Estimates, from a fitted model

Columns: ML-estimated band gap energy [eV]; ML-estimated formation enthalpy [eV per atom]; ML-estimated thermal conductivity λ [W m⁻¹ K⁻¹]; ML-estimated ε_0; ML-estimated bulk modulus [GPa]
CaZn2As2O8: 4.5 -2.00 2.0 9.0 67
AgAs0.24Bi0.76S2 (Fm-3m): 1.1 -0.25 0.28 59 49
CuBeAs2O7: 3.4 -1.63 4.6 6.8 56
Cs4PCoO6: 2.5 -2.06 1.0 8.1 31
Ca3As3BrO10: 4.8 -2.31 2.4 9.6 80
Cs6SI4: 3.8 -1.63 0.49 6.6 12
Na0.05SrH1.95C2O4: 4.9 -1.57 1.6 5.7 32
AgCu3Se4Ti: 1.3 -0.54 0.8 9.8 55
LaP3(CaO4)3: 7.3 -3.30 2.4 10.1 100
PrSbSe2O: 0.9 -1.73 1.4 56 59
Gd5.92Tb0.08WO12: 3.8 -3.53 1.9 21.1 150
Cu0.2Li0.8GaO2: 3.2 -2.16 5.6 8.8 110
Mn0.1Ni0.9CuC4N4: 2.7 0.30 3.4 4.36 39
Mn15C8N25: 2.6 -0.29 8 12.5 110
YCa2TaO6: 4.7 -3.52 2.9 24.7 150
RbH2Br0.3I2.7O9: 3.9 -0.69 0.72 9.2 25